A fitted model's guesses for real and hypothetical materials (not simulated directly)

[ML-r2SCAN with HSE06 band edges] monoclinic Ca2Y2O5 (C2/m), substitutional zirconium on the yttrium site (remark: further charges may be stable): (+/0) thermodynamic transition level above the valence band edge = 4.88 eV
[ML-HSE06] monoclinic C18H18O (P21), substitutional nitrogen on the oxygen site (remark: further charges may be stable): (+/0) thermodynamic transition level above the valence band edge = 0.01 eV
[ML-r2SCAN+rVV10 with HSE06 band edges] triclinic K2GeSe3 (P-1), substitutional bromine on the selenium site (remark: further charges may be stable): (+/0) thermodynamic transition level above the valence band edge = 1.49 eV
[ML-r2SCAN with HSE06 band edges] trigonal LiInMo3O8 (P3m1), hydrogen interstitial (remark: further charges may be stable): (+/0) thermodynamic transition level above the valence band edge = 1.44 eV
[ML-HSE06] orthorhombic ZrSnS3 (Pnma), substitutional iron on the tin site (remark: further charges may be stable): (+/0) thermodynamic transition level above the valence band edge = 0.22 eV
[ML-r2SCAN+rVV10 with HSE06 band edges] hexagonal indium nitride (InN) (P63mc), indium vacancy defect (remark: further charges may be stable): (+/0) thermodynamic transition level above the valence band edge = 0.69 eV
[ML-r2SCAN with HSE06 band edges] rhombohedral magnesium metastannate (MgSnO3) (R-3c), lithium interstitial (remark: further charges may be stable): (+/0) thermodynamic transition level above the valence band edge = 4.08 eV
[ML-r2SCAN+rVV10 with HSE06 band edges] orthorhombic Na2TiP2 (Ibam), substitutional dysprosium on the titanium site (remark: further charges may be stable; 4f levels left out): (+/0) thermodynamic transition level above the valence band edge = 0.14 eV
[ML-HSE06] orthorhombic silica (SiO2) (C2221), substitutional nitrogen on the oxygen site (remark: further charges may be stable): (+/0) thermodynamic transition level above the valence band edge = 1.17 eV
[ML-r2SCAN+rVV10 with HSE06 band edges] antiperovskite Sr3GeO (Pnma), substitutional nitrogen on the oxygen site (remark: further charges may be stable): (+/0) thermodynamic transition level above the valence band edge = 0.01 eV
[ML-HSE06] trigonal B22P3SeS3 (P-3m1), substitutional chlorine on the sulfur site (remark: further charges may be stable): (+/0) thermodynamic transition level above the valence band edge = 2.11 eV
[ML-r2SCAN with HSE06 band edges] Zn4V2O9 (P21), W on V's site (remark: further charges may be stable): (+/0) thermodynamic transition level above the valence band edge = 3.20 eV
[ML-r2SCAN with HSE06 band edges] In6MoO12 (R3), O vacancy (remark: further charges may be stable): (+/0) thermodynamic transition level above the valence band edge = 3.36 eV
[ML-r2SCAN with HSE06 band edges] Ba3MgO4 (Cmmm), O vacancy (remark: further charges may be stable): (+/0) thermodynamic transition level above the valence band edge = 3.22 eV
[ML-HSE06] Sr2CaO3 (P-3m1), F on O's site (remark: further charges may be stable): (+/0) thermodynamic transition level above the valence band edge = 4.92 eV
[ML-HSE06] Ba3Lu2UO9 (P-3m1), Lu on U's site (remark: further charges may be stable): (+/0) thermodynamic transition level above the valence band edge = 0.71 eV